These calculated values have been blurred a little, so none is exact.

Estimated energy relative to the main interface site (as an interstitial, in the interior of Ge) for Li as an interstitial at the interface of GaAs on Ge(110) (1.46×10¹⁴ per cm²) (approximate HSE06): about -0.04 eV.
Approximate r2SCAN predicts the energy relative to the main interface site (in place of Ge, in the second atomic layer of Si0.75Ge0.25) for an interfacial Al_Ge or Al_Si defect in the Si$_{0.75}$Ge$_{0.25}$/Si(110) heterostructure (1.19×10¹⁴ per cm²) (remark: the alloy is an ordered stand-in) to be 0.0 eV.
Here the energy relative to the main interface site (as an interstitial, in the interior of Si) for the O interstitial at the interface between Si$_{0.5}$Ge$_{0.5}$ and the Si(001) substrate (1.69×10¹⁴ per cm²) (remark: the alloy is an ordered stand-in) is given by approximate r2SCAN as 0.08 eV.
For the energy relative to the main interface site (as an interstitial, in the interior of InP) of Cu_i at the In$_{0.5}$Al$_{0.5}$As/InP(001) heterointerface (1.43×10¹⁴ per cm²), approximate HSE06 yields 0.01 eV.
We consider the Cl interstitial at the interface between Ge and the Si(001) substrate (1.69×10¹⁴ per cm²) (remark: another sort of site lies lower), for which the approximate HSE06 energy relative to the main interface site (as an interstitial, in the interior of Si) is -0.01 eV.
Within approximate r2SCAN, the energy relative to the main interface site (in place of Si, in the first atomic layer of Si0.5Ge0.5) for an interfacial Al_Ge or Al_Si defect in the Si$_{0.5}$Ge$_{0.5}$/Si(110) heterostructure (1.19×10¹⁴ per cm²) (remark: the alloy is an ordered stand-in) comes to about 0.09 eV.
In this work, the energy relative to the main interface site (in place of Ga, in the interior of Al0.25Ga0.75N) for interfacial Ge occupying Al or Ga lattice sites in the Al$_{0.25}$Ga$_{0.75}$N/GaN(0001) heterostructure (2.85×10¹⁴ per cm²) at the approximate r2SCAN level is about 0.19 eV.
For reference, the approximate HSE06 energy relative to the main interface site (in place of In, in the first atomic layer of InP) for interfacial Sn occupying Al or In lattice sites in the In$_{0.5}$Al$_{0.5}$As/InP(001) heterostructure (1.43×10¹⁴ per cm²) is 0.11 eV.
